The following values are all machine-learning estimates of the named functional's results, rather than calculations or measurements. Some random noise has been added.

Estimated pair binding energy (neutral charge states, negative if unbound) for a pair of adjacent defects in InGaZnO4 (P2/m) comprising B at a site normally held by Zn and one Fe atom in place of a host Ga atom (ML-estimated HSE06): 0.48 eV.
The table lists the ML-estimated HSE06 binding energy (separated minus paired, all defects neutral) for a single Cl interstitial directly beside the Ni interstitial in bixbyite Sc2O3 as 3.8 eV.
For Ti at a site normally held by W and the Ta_W substitutional defect side by side in monolayer WSe2, the neutral-pair binding energy (positive when the pair is more stable than its separate neutral parts) expected from ML-estimated HSE06 is 0.5 eV.
If ML-estimated HSE06 is used for a defect pair in Hf0.5Zr0.5O2 in hafnia's polar orthorhombic form, with Hf and Zr in alternate (001) planes with P substituting for Hf next to interstitial Ag, the resulting association energy (energy released on pairing, with all species neutral) is 2.25 eV.
As for an interstitial Nb atom directly beside one Al atom in place of a host Sc atom in bixbyite Sc2O3, the binding energy (neutral pair relative to its separate neutral parts, positive if bound) with ML-estimated HSE06 comes out at 0.9 eV.
System: an extra Na atom on the monolayer with the Se-on-Mo substitution as its nearest neighbour in monolayer MoTe2; functional: ML-estimated HSE06; binding energy (drop in energy from two distant neutral defects to one neutral pair): about 1.1 eV.
Going by ML-estimated HSE06, the pair stabilization energy (energy saved by combining two neutral defects into a neutral complex) for the nearest-neighbour configuration of Be at a site normally held by In and a single Be atom replacing Ga in InGaZnO4 (P2/m) should be 0.4 eV.
